Approximate values: calculated results with some random noise added.

Turning to diffusion of O-site F via O vacancies in LiTaO3 (R3c, #161, rhombohedral, triply positive) (remark: The guest and the vacancy have formal charges of one sign, so they may repel, and be kept together only by the definition), the approximate r2SCAN meta-GGA top of the highest hop in which the guest moves amounts to 0.75 eV.
Property: binding energy (positive if they attract) (between neutral defects); system: a complex of a substitutional S impurity at the O site and a substitutional F impurity at the O site (S_O–F_O) in monoclinic HfO2 (P21/c, #14) (remark: a level of F_O–S_O may be missing); approximate HSE06 hybrid DFT value: 0.8 eV.
Here the migration barrier (along [1 0 0]) for C migration by the interstitial mechanism in HfZrO4 (Pc, ordered ferroelectric, charge +4) is given by approximate r2SCAN meta-GGA as 1.25 eV.
With the approximate r²SCAN (VASP, on a learned potential's structure, cutoff ev: 450, mesh ang: 32, semicore: True) functional, the segregation energy per defect for the Mo Σ13(510) GB with interstitial C (site 1) and substitutional O (expanded site) works out to -1.22 eV.
At the approximate r2SCAN meta-GGA level, the energy relative to the main interface site (in place of Ga, in the interior of GaAs) for Ga- or In-site Sn at the In0.5Ga0.5P-on-GaAs(001) interface (at a coverage of 1.56 × 10¹⁴ atoms cm⁻²) is about 0.04 eV.
The approximate HSE06+SOC electron barrier from the first layer into the second for the Ga0.625Al0.375As/GaP0.5625As0.4375 heterojunction, (001) orientation, at the in-plane lattice constant of GaAs0.4375P0.5625 is 0.16 eV.
For the shift of the electron barrier of the antimony dopant replacing silicon at site 1 of atomic plane 2 (coordinated by 4 Si) at the interface between silicon and amorphous Mo0.33Si0.67, sample 4, approximate r²SCAN (VASP, relaxed, cells: 2, spin orbit: False) yields about -0.3 eV.
For a complex of H at an interstitial site and a substitutional N impurity at the C site (H_i–N_C) in beta-SiC, we find the approximate HSE06 hybrid DFT metastable transition level below conduction band (+2/+1) to be 0.5 eV.
At the approximate r2SCAN meta-GGA level, the top of the highest hop in which the guest moves for diffusion of La-site Ge via La vacancies in La2O3 (P-3m1, #164, hexagonal, doubly negative) (remark: The lowest form's or the saddle's largest moves, in the smaller cell and then in HSE06, add up to over 0.8 Å, so HSE06's value is less sure) is about 2.2 eV.
For diffusion of Ir-site Ta via Ir vacancies in Ir (Fm-3m, #225, fcc), the approximate r2SCAN meta-GGA vacancy formation energy is about 1.3 eV.
In the case of a complex of a substitutional Si impurity at the Hf site and a substitutional Mg impurity at the Hf site (Si_Hf–Mg_Hf) in polar orthorhombic HfO2 (Pca21, #29) (remark: the host may rearrange around Mg_Hf–Si_Hf(0); the host may rearrange around Mg_Hf(0)), the binding energy (positive if they attract) (Mg_Hf(0) + Si_Hf(0) → Mg_Hf–Si_Hf(0)) from approximate r2SCAN meta-GGA is 1.5 eV.
As for a complex of a substitutional Zn impurity at the Ga site and a Ga-on-As antisite defect (Zn_Ga–Ga_As) in zincblende GaAs, the binding energy (positive if they attract) (between neutral defects) with approximate HSE06 hybrid DFT comes out at about 0.1 eV.
In approximate r2SCAN meta-GGA, the upper bound on the migration barrier (within the (2 0 -1) plane) associated with migration of the Be interstitial in Ga2O3 (C2/m, #12, β-phase, doubly positive) is 1.50 eV.
Note on the Cu Σ5(210) grain boundary with C at both interstitial site 1 and the loose substitutional site plus a vacancy at the tight site: segregation energy per defect with approximate r2SCAN meta-GGA is -1.39 eV.
